Estimates, from a fitted model

For each compound: ML-estimated fusion temperature [K]; ML-estimated mean atomic volume [Å³]; ML-estimated Young modulus [GPa]
Co2 Ga9: 734 15.74 133
As1 C1 Li1 Se1: 662 21.8 20.5
Al2 Ba1 Ge1 S6: 1323 23.3 55
Rb2BrCl6: 474 29.9 13.6
Cl21 K9 La3 Tl1: 832 30.4 21.0
Pr0.2Gd0.8Fe6B6: 1960 9.93 301
Cs3EuBr6: 927 43.3 14.4
CsCdPd2Cl7: 697 26.6 22.0
Ba5 H6 N9 Na3 Si2: 1084 14.50 68
Ag9 Mn8 Nd26: 923 27.7 42.1
TbSe5: 944 26.3 37.3
AgSbP2Se6 (P-31c): 781 25.1 33.5
In9 Ru8 Yb26: 1057 26.3 65
Be1 Sb1: 1165 19.03 125
Ni2 Ti1 (Pnma, orthorhombic): 1523 12.45 199
Pt0.21Al0.79: 1362 16.21 167
Eu1 S2: 1607 21.6 82
As1 Pt1 Ti1: 1594 15.68 147
Na2 O6 Si2 Sr1: 1408 13.61 91
O2 Te1 Y2: 2256 19.02 108
Ag2SiS3: 1025 21.0 43.1
Na1 P1 S10 Ta2: 984 23.4 29.8
I3 In1 O2 Sn2: 802 28.5 32.1
Ag12 As4 S13: 759 21.1 20.2